Calculated results with some random noise added

With approximate HSE06, we obtain for Ag on interstitial sites in the +1 charge state in MgO (space group Fm-3m) (rock-salt) an activation energy for migration (in all three dimensions) of 0.14 eV.
Calculations on Ag_i carrying total charge +1 in anatase TiO2 with approximate r2SCAN yield a migration barrier (in all three dimensions) of 0.97 eV.
Calculations on S migration by the interstitial mechanism in HfSiO4 (space group I41/amd) (zircon-type, charge -2) with approximate r2SCAN (remark: In r2SCAN a form with the displaced host atom further from the guest, or the host further rearranged, lies up to 0.7 eV below the lowest compact form) yield a migration barrier (along [0 0 1]) of 0.89 eV.
With approximate r2SCAN, we obtain for the +2 state of the interstitial Zn atom in MoS2 (bulk 2H) a migration enthalpy (within the (0 0 1) plane) of 0.6 eV.
With approximate r2SCAN, we obtain for the +2 state of S atom at an interstitial site in YOF (space group R-3m) (rhombohedral) (remark: In r2SCAN a form with the displaced host atom further from the guest, or the host further rearranged, lies up to 0.6 eV below the lowest compact form; In r2SCAN the search met a form with two or more host atoms on other elements' sites, 2.3 eV under the path's top) a hopping barrier for long-range diffusion (within the (0 0 1) plane) of 1.81 eV.
With approximate r2SCAN, we obtain for the Ru_Zr–V_Zr complex in ZrN (space group Fm-3m) (rock-salt) (remark: The lowest form has the vacancy as far from the guest as the definition allows, so they may repel, and be kept together only by the definition) a hopping barrier for long-range diffusion (in all three dimensions) of 2.72 eV.
Calculations on Pd_i^0 in HfO2 (polar orthorhombic) with approximate r2SCAN yield a migration enthalpy (along [0 0 1]) of 0.5 eV.
Calculations on Sn_int in charge state 0 in Sc2O3 (bixbyite) with approximate HSE06 yield a kinetic barrier to long-range diffusion (in all three dimensions) of 2.57 eV.
Calculations on interstitial chromium diffusion in Si (space group Fd-3m) (diamond-cubic, charge +1, unpaired electrons: 5) with approximate r2SCAN yield a rate-limiting migration barrier (in all three dimensions) of 1.04 eV.
Calculations on the -2 state of Zr substituting B and migrating via a B vacancy in BAs (space group F-43m) (zinc-blende) with approximate HSE06 yield a migration barrier (in all three dimensions) of 3.05 eV.
With approximate r2SCAN, we obtain for F_O with a neighbouring V_O, q = +1 in ZrSiO4 (zircon-type) (remark: At the highest saddle the closed shell isn't the lowest electronic state) a migration enthalpy (in all three dimensions) of 4.01 eV.
Calculations on vacancy-mediated aluminum diffusion in TiN (space group Fm-3m) (rock-salt, on Ti's site, paired with a vacancy of Ti) with approximate r2SCAN (remark: The lowest form has the vacancy as far from the guest as the definition allows, so they may repel, and be kept together only by the definition) yield an activation energy for migration (in all three dimensions) of 3.76 eV.
Calculations on the +1 state of Br interstitial in bixbyite In2O3 with approximate r2SCAN yield a migration barrier (in all three dimensions) of 1.12 eV.
Calculations on Zr interstitial with charge +2 in Y3Al5O12 (garnet) with approximate r2SCAN (remark: At the highest saddle the closed shell isn't the lowest electronic state; If the spin changes on the way, to 2 unpaired electrons, the barrier in r2SCAN could be as low as 1.94 eV; If the spin changes on the way, to 2 unpaired electrons, the barrier in HSE06 could be as low as 2.12 eV) yield a rate-limiting migration barrier (in all three dimensions) of 1.79 eV.
Calculations on the +2 state of Sn_int in C (diamond-cubic) with approximate r2SCAN (remark: r2SCAN's barrier changed by -0.55 eV from the smaller supercell to the larger, so it may not be converged in the cell's size; In r2SCAN a form with the displaced host atom further from the guest, or the host further rearranged, lies up to 0.5 eV below the lowest compact form) yield an energy barrier for diffusion (excluding formation) (in all three dimensions) of 4.21 eV.
With approximate r2SCAN, we obtain for the +1 state of the interstitial F atom in ZrO2 (space group P21/c) (monoclinic) (remark: The r2SCAN search in 96 sites also met a path whose top is at only about 1.8 eV; The lowest form's or the saddle's largest moves, in the smaller cell and then in HSE06, add up to over 0.8 Å, so HSE06's value is less sure; At the highest saddle the closed shell isn't the lowest electronic state; If the spin changes on the way, to 2 unpaired electrons, the barrier in r2SCAN could be as low as 1.91 eV) a migration energy (within the (1 0 0) plane) of 2.09 eV.
With approximate DFT (r2SCAN), we obtain for vanadium hopping between interstitial positions in aluminum arsenide (q=+2, unpaired electrons: 3) a migration barrier (in all three dimensions) of 1.38 eV.
With approximate r2SCAN, we obtain for Mn_Ag with a neighbouring V_Ag in fcc Ag a migration barrier (in all three dimensions) of 0.93 eV.
With approximate r2SCAN, we obtain for substitutional S on the O sublattice diffusing with a O vacancy [+2] in tetragonal SrTiO3 a hopping barrier for long-range diffusion (in all three dimensions) of 0.76 eV.
With approximate r2SCAN, we obtain for C_O with a neighbouring V_O in the -2 charge state in GeO2 (space group P3121) (α-quartz) a kinetic barrier to long-range diffusion (along [0 0 1]) of 3.01 eV.
Calculations on Be_Zn + V_Zn complex, q = -2 in ZnTe (zinc-blende) with approximate r2SCAN yield a migration energy (in all three dimensions) of 1.47 eV.
Calculations on substitutional S on the O sublattice diffusing with a O vacancy, q = +2 in BeO (wurtzite) with approximate r2SCAN yield a diffusion barrier (within the (0 0 1) plane) of 2.23 eV.
With approximate r2SCAN, we obtain for Al_Ga bound to a nearest-neighbour Ga vacancy carrying total charge -3 in GaP (space group F-43m) (zinc-blende) a migration barrier (in all three dimensions) of 1.86 eV.
With approximate r2SCAN, we obtain for the +2 state of interstitial Mo in bixbyite Y2O3 (unpaired electrons: 2) (remark: If the spin changes on the way, to 4 unpaired electrons, the barrier in r2SCAN could be as low as 2.21 eV; If the spin changes on the way, to 4 unpaired electrons, the barrier in HSE06 could be as low as 2.28 eV) an energy barrier for diffusion (excluding formation) (in all three dimensions) of 2.67 eV.